ML-DFT-HSE06 gives monoclinic Sc2Y4O9 (C2/m, no. 12) an estimated bandgap of 5.4 eV. ML-DFT-HSE06 gives monoclinic YAg2Tl2S4 (C2/m, no. 12) an estimated bandgap of 0.2 eV. ML-DFT-HSE06 gives H4ReO4N (I4) an estimated bandgap of 5.5 eV. ML-DFT-HSE06 predicts that orthorhombic NbCa2KO5 (Immm, no. 71) has an estimated bandgap of 4.5 eV. ML-DD-r2SCANH gives monoclinic C16H13BrO2 (Cc, no. 9) an estimated bandgap of 5.0 eV. ML-DFT-HSE06 predicts that orthorhombic Pb2Cs3I4Cl3 (Imm2, no. 44) has an estimated bandgap of 2.6 eV. ML-DFT-HSE06 predicts that Na2Pd(BrO2)4 (Pna21) has an estimated bandgap of 3.4 eV. ML-GW (G0W0 from r2SCAN) gives monoclinic CuBiO2 (C2/m, no. 12) an estimated bandgap of 1.7 eV. ML-DD-RSH-CAM with spin-orbit coupling gives K3BiSe4 (Pnma) an estimated bandgap of 2.4 eV. ML-DFT-HSE06 gives trigonal Cr2CaBaO8 (P-3m1, no. 164) an estimated bandgap of 4.2 eV. ML-DFT-HSE06 gives trigonal CeKRbCl6 (P-31c, no. 163) an estimated bandgap of 3.4 eV. ML-DFT-HSE06 gives Cd2Ge2AsP3 (C2) an estimated bandgap of 1.4 eV. ML-DFT-HSE06 predicts that orthorhombic LiGeAsTe (Pca2_1, no. 29) has an estimated bandgap of 1.6 eV. ML-DFT-HSE06 predicts that triclinic C18H10F8 (P-1, no. 2) has an estimated bandgap of 4.0 eV. ML-evGW0 predicts that Ba2Hf3O8 (P4332) has an estimated bandgap of 6.5 eV. ML-DFT-HSE06 predicts that tetragonal CdAl4Eu3Tb6As4S13 (P4, no. 75) (remark: 4f levels left out) has an estimated bandgap of 1.3 eV. ML-DFT-HSE06 gives scheelite-type MoRaO4 an estimated bandgap of 5.7 eV. ML-DFT-HSE06 gives trigonal SrLaMg3Sb2Te3Au2 (P3m1, no. 156) an estimated bandgap of 0.0 eV. ML-DFT-HSE06 predicts that tetragonal BiCaTe2F (P4/nmm, no. 129) has an estimated bandgap of 0.6 eV. ML-DFT-HSE06 predicts that hexagonal Sr5P3F (P6_3/mcm, no. 193) has an estimated bandgap of 1.4 eV. ML-DFT-HSE06 gives tetragonal In2BaTe4 (P4/nbm, no. 125) an estimated bandgap of 1.5 eV. ML-DD-RSH-CAM with spin-orbit coupling gives PbAl4O7 (Pmn21) an estimated bandgap of 6.6 eV. ML-DFT-HSE06 predicts that monoclinic Al18CuCo8Mn9 (C2/m, no. 12) has an estimated bandgap of 0.0 eV. ML-DFT-HSE06 predicts that RhPt2Zn (R-3m) has an estimated bandgap of 0.0 eV. ML-DFT-HSE06 gives trigonal Ba2La4Ge3Bi3As3O26 (P312, no. 149) an estimated bandgap of 4.2 eV. ML-DFT-HSE06 gives monoclinic CeLi2K2Se4 (C2/m, no. 12) an estimated bandgap of 1.9 eV. ML-DFT-HSE06 predicts that triclinic In2Ag3SbMoO10 (P-1, no. 2) has an estimated bandgap of 2.3 eV. ML-DFT-HSE06 gives tetragonal Th13O14Te12 (I4/mmm, no. 139) an estimated bandgap of 1.0 eV. ML-DFT-HSE06 gives Bi2WO6 (C2/m) an estimated bandgap of 3.2 eV. ML-DFT-HSE06 gives orthorhombic CdV6Al4Sr2O24 (Cmm2, no. 35) an estimated bandgap of 4.7 eV. ML-DFT-HSE06 gives triclinic SnCdCuGeSiAs5 (P1, no. 1) an estimated bandgap of 0.6 eV. ML-DFT-HSE06 predicts that monoclinic Ca3W2O6Br2 (C2/m, no. 12) has an estimated bandgap of 1.9 eV.